Approximate values from a learned model for known or invented materials (not calculations).

We ran ML-r2SCAN+rVV10 on monoclinic RbLi4Ca2H2Br7 in Cm and found that its mdh* is 5.9 m₀. When triclinic Ce2Mn3Sb4S12 in P-1 is calculated with ML-r2SCAN, the mdh* is 8.2 m₀. We ran ML-r2SCAN on trigonal Li2CeCl6 in P-31m and found that its mdh* is 6.8 m₀. We ran ML-r2SCAN+U on orthorhombic Li5CoF8 in Cmmm and found that its mdh* is 22.1 m₀. When SrMg(SO4)2 in R-3 is calculated with ML-r2SCAN, the mdh* is 10.7 m₀. When tetragonal LiMgPS4 in I41/acd is calculated with ML-r2SCAN, the mdh* is 2.74 m₀. When trigonal Zn4ZrPdO8 in P3m1 is calculated with ML-r2SCAN, the mdh* is 5.6 m₀. We ran ML-r2SCAN+rVV10 on Y2SnTeSe4S4 in Cm and found that its mdh* is 1.66 m₀. We ran ML-r2SCAN+U on monoclinic K2CeDyO4 in P2/m and found that its mdh* is 18.8 m₀. We ran ML-r2SCAN+rVV10 on monoclinic Cs2KTlO3 in C2/m and found that its mdh* is 10.4 m₀. We ran ML-r2SCAN+rVV10 on PtMo2O8 in C2/m and found that its mdh* is 4.4 m₀. When monoclinic Rb2Nd(NO3)5·4H2O in Cc is calculated with ML-r2SCAN, the mdh* is 20.1 m₀.